According to ML-r²SCAN, Tl2UOs3O12 (thallium uranium osmium oxide) in R-3m has a heat of formation of -1.5 eV per atom. According to ML-r2SCAN with HSE06's shift, Te0.6Zn0.28Hf0.12O1.72 glass (remark: a learned potential made the glass; this method failed a lab check) has an estimated optical band gap (Tauc) of 3.8 eV. At the ML-r2SCAN+rVV10 level, Sb2RhS2BrN2 in C2 shows an estimated Eg of 0.9 eV. According to ML-r²SCAN, an amorphous SiO2/HfO2 stack with an oxide layer whose cations are 75% technetium and 25% gallium (remark: a learned potential made the glass; this method failed a lab check; the HfO2 is largely crystalline) has a threshold voltage shift of -0.12 V. According to ML-r2SCAN+rVV10, BaTe3Mo2S6 in Pc (remark: without LO-TO splitting) has an ω_max(Γ) of 444 cm-1. At the ML-r²SCAN level, a Se2IrAl3(001) slab in P2_1/m shows a WF of 5.0 eV. According to ML-r²SCAN, Ag alloyed with Bi (T = 800 K) has a free energy of solute segregation to grain boundaries of -0.3 eV. According to ML-r2SCAN+rVV10 with HSE06 band edges, monolayer WSi2N4 on Ag(110) (remark: this method failed a lab check) has an n-SBH of 0.5 eV. According to ML-r2SCAN+rVV10 with HSE06 band edges, Se vacancy in AuIrSe2 in R-3m (in the growth that favours it most) (remark: further charges may be stable) has a defect formation enthalpy with the Fermi energy at midgap of 2.5 eV. According to ML-r2SCAN with HSE06 band edges, the V_O defect in Cd3O2S in Cc (in the growth that favours it most) (remark: further charges may be stable) has a defect formation enthalpy with the Fermi energy at midgap of -0.5 eV. According to ML-r²SCAN, an Y2SiTe(10-11) slab in R-3m has a WF of 4.1 eV. According to ML-r²SCAN, the neutral V_Sc defect in Hf3ScP2 (hafnium scandium phosphide) in P6_3/mmc (Sc-rich) has a ΔEf of 2.9 eV. According to ML-r²SCAN, Ba7Ge(BO3)6 in R-3 (at 300 K) has a phonon thermal conductivity of the isotopically pure crystal of 1.2 W/mK. At the ML model of a dielectric-dependent hybrid with spin–orbit coupling level, the junction between CaZr0.5Sn0.5O3 and KNbO3, strained to SrTiO3 (001) (remark: this method failed a lab check) shows a barrier height for holes going from CaZr0.5Sn0.5O3 to KNbO3 of -0.6 eV. According to ML-r2SCAN+rVV10 with HSE06 band edges, Fm-3m RbF(100) on Fd-3m ZnGa2O4(110), fit 2 has a barrier height for holes going from RbF to ZnGa2O4 of -0.7 eV. At the ML-r2SCAN+rVV10 level, CuC6O6S2F4·6H2O in P-1 shows a hole effective mass mh* of 17 m_0. According to ML-r²SCAN, crystalline RuMo on an a-HfSiO4 substrate (remark: a learned potential made the glass) has a work of adhesion Wad for rigid separation of 1.7 J/m^2. According to ML-r2SCAN+rVV10 with HSE06 band edges, trigonal SrMg2Bi2(0001) deposited on SiC(100) (F-43m) has a barrier height for holes going from SrMg2Bi2 to SiC of 1.5 eV. According to ML-r2SCAN with HSE06 band edges, ZrOs on N-terminated diamond(110) (remark: this method failed a lab check) has an n-SBH of 2.7 eV. At the ML-r2SCAN+rVV10 with HSE06 band edges level, the H_i defect in CdIn4P4S in R3m (in the growth that favours it most) (remark: further charges may be stable) shows a defect formation enthalpy with the Fermi energy at midgap of 1.3 eV. According to ML-r2SCAN+rVV10 with HSE06 band edges, cubic MgAl2O4(111) deposited on hexagonal perovskite Ba5Nb4O15(0001) has a barrier height for holes going from MgAl2O4 to Ba5Nb4O15 of 1.0 eV. At the ML-r2SCAN with HSE06 band edges level, the CdS(000-1)–WN interface (remark: this method failed a lab check) shows an n-SBH of 0.5 eV. According to ML-r²SCAN, a (100) slab of NiPtGe (nickel platinum germanide) in Fdd2 has a surface energy per unit area of 1.3 J/m^2. According to ML-r2SCAN+U, with HSE06's ε∞, BaPbNiWO6 in F-43m has a static relative permittivity of 44.